{"formula": "a-Ti0.6Nb0.4O2.2/AlGaAs2 heterojunction", "xc": "ML-r²SCAN with hybrid band edges", "remark": "a learned potential made the glass; this method failed a lab check", "electron barrier [eV]": -0.13}
{"formula": "Ga6Ge13Te55Se26 glass (at.%)", "xc": "ML-r²SCAN+rVV10", "remark": "a learned potential made the glass", "density [g/cm³]": 5.15}
{"formula": "Pm-3m SrMg(110) on F-43m BAs(110)", "xc": "ML-r²SCAN+rVV10", "remark": "this method failed a lab check", "work of separation [J/m²]": 1.80}
{"formula": "Hg0.375Cd0.25Mg0.375S/In0.8125Al0.1875P on GaSb(001)", "xc": "ML-HSE06 with spin–orbit coupling", "remark": "this method failed a lab check", "electron barrier from the first layer into the second [eV]": 0.39}
{"formula": "La", "sg": "P63/mmc, no. 194", "case": "isolated Au impurity", "xc": "ML-r2SCAN meta-GGA", "heat of solution from its element [eV]": -1.01}
{"formula": "delafossite CuCrO2 (01-12) surface", "xc": "ML-r²SCAN+U", "ionization energy [eV]": 5.01}
{"formula": "TaAl4MoPd10", "sg": "P4/nmm, no. 129", "xc": "ML-DFT (PBEsol)", "bulk modulus [GPa]": 200}
{"formula": "Ti2Zn2Co2Ru4Pt (110) surface", "sg": "P4mm, no. 99", "xc": "ML-r2SCAN meta-GGA", "surface energy [J/m2]": 2.22}
{"formula": "La6IrTe5", "sg": "P63/mmc, no. 194", "xc": "ML-r²SCAN+rVV10", "plasma frequency [eV]": 1.62}
{"formula": "N-doped Mo at 600 K", "xc": "ML-r2SCAN meta-GGA", "free energy of segregation to grain boundaries [eV]": -2.15}
{"formula": "YRh(BO3)2", "sg": "R-3", "xc": "ML-r2SCAN meta-GGA", "electronic permittivity by r2SCAN": 4.29}
{"formula": "BaY2O4 (100) surface", "sg": "Pmmn, no. 59", "xc": "ML-r²SCAN+rVV10", "ionization energy [eV]": 3.29}
{"formula": "Pm-3m CsCl(110) on P3121 AlAsO4(01-12)", "xc": "ML-r²SCAN+rVV10", "remark": "this method failed a lab check", "work of separation [J/m²]": 0.67}
{"formula": "LuCdO2", "sg": "R-3m, no. 166", "xc": "ML-r²SCAN, quasi-harmonic to first order", "mean linear thermal expansion at 300 K by r2SCAN [10⁻⁶/K]": 8.5}
{"formula": "BaF2 (111) [Fm-3m] on top of RbHoO2 (10-14) [R-3m]", "xc": "ML-r²SCAN+rVV10", "remark": "this method failed a lab check", "work of separation [J/m²]": 0.54}
{"formula": "amorphous Co75B15Ti10", "xc": "ML-r2SCAN meta-GGA", "remark": "a learned potential made the glass", "formation energy [eV/atom]": -0.03}
{"formula": "amorphous Ge40Si35P25 oxide", "xc": "ML-r²SCAN with HSE06's shift", "remark": "a learned potential made the glass; this method failed a lab check", "predicted Tauc gap [eV]": 5.51}
{"formula": "Ag2BeGeS4", "sg": "I-4", "case": "erbium incorporated on the silver sublattice, defect formation energy minimized over growth conditions", "xc": "ML-r²SCAN with HSE06 band edges", "remark": "further charges may be stable", "formation energy with Fermi level in mid gap [eV]": 2.42}
{"formula": "RuAl(110) on LiF(110) (rock salt structure)", "xc": "ML-r²SCAN+rVV10", "remark": "this method failed a lab check", "work of separation [J/m²]": 0.61}
{"formula": "CoSi2 (110)/monolayer α-In2Se3 (octahedral In down)", "xc": "ML-r²SCAN+rVV10 with HSE06 band edges", "remark": "this method failed a lab check", "electron barrier [eV]": -0.17}
{"formula": "Tl-doped Cu at 750 K", "xc": "ML-r2SCAN meta-GGA", "free energy of segregation to grain boundaries [eV]": -0.73}
{"formula": "V2B3 (010) [Cmcm] on top of PbTi3O7 (001) [P21/m]", "xc": "ML-r²SCAN+rVV10", "remark": "this method failed a lab check", "work of separation [J/m²]": 2.58}
{"formula": "In0.125Ga0.875As/GaP on GaAs(001)", "xc": "ML-HSE06 with spin–orbit coupling", "remark": "this method failed a lab check", "hole barrier from the first layer into the second [eV]": 0.34}
{"formula": "amorphous La45Ta34As21 oxide", "xc": "ML-r2SCAN meta-GGA", "remark": "a learned potential made the glass", "predicted gap with tail states [eV]": 3.95}